Rough figures, taken from calculations and perturbed at random.

Q: What is the approximate HSE06 (VASP, unrelaxed, k points: 2, spin orbit: False) shift of the electron barrier for the Sb impurity occupying Si site 1 in the amorphous Ti0.50Si0.50 contact film on Si (sample 10, neighbouring atoms: 1 Ti and 3 Si)? A: -0.28 eV.
Result for Se substituting for Si in plane 1 (site 1, 4 Si neighbors) at the a-Ni0.50Si0.50/Si interface, sample 3, approximate HSE06 (VASP, unrelaxed) level, shift of the electron barrier: -1.0 eV.
Going by approximate HSE06 + spin-orbit coupling, the shift of the electron barrier for Ga for Ge in plane 1 (site 3, with 1 Ti, 2 Ge and 1 Si as neighbours) at a contact of amorphous Ti0.33(Si,Ge)0.67 on Si0.5Ge0.5, sample 2 should be 0.1 eV.
When substitutional B on Si site 1 (2 Ti and 4 Si neighbors) in layer 1 of the a-Ti0.50Si0.50/Si interface (sample 16) is treated with approximate HSE06 + spin-orbit coupling, the shift of the electron barrier is -0.12 eV.
For a system consisting of As for Si in the film (site 9, with 6 Ti and 3 Si as neighbours) at a contact of amorphous Ti0.50Si0.50 on Si, sample 1, the approximate r2SCAN (Ansatz, unrelaxed, k points: 2) shift of the electron barrier is 0.1 eV.
Here the shift of the electron barrier for the B dopant occupying void site 2, surrounded by 3 Hf and 5 Si atoms, in the film of amorphous-Hf0.50Si0.50-on-Si contact sample 3 is given by approximate HSE06 (VASP, unrelaxed, k points: 2, spin orbit: False) as 0.0 eV.
The approximate HSE06 + spin-orbit coupling value of the shift of the electron barrier for substitutional As on Si site 2 (1 Ti and 4 Si neighbors) in layer 2 of the a-Ti0.50Si0.50/Si interface (sample 7) is -0.26 eV.
In this work, the shift of the electron barrier for In substituting for Si in atomic plane 2 of the interface between amorphous Ni0.50(Si,Ge)0.50 and Si0.5Ge0.5 (site 1, coordinated by 2 Ge and 2 Si, sample 3) at the approximate r2SCAN (VASP, relaxed, spin orbit: False) level is 0.1 eV.
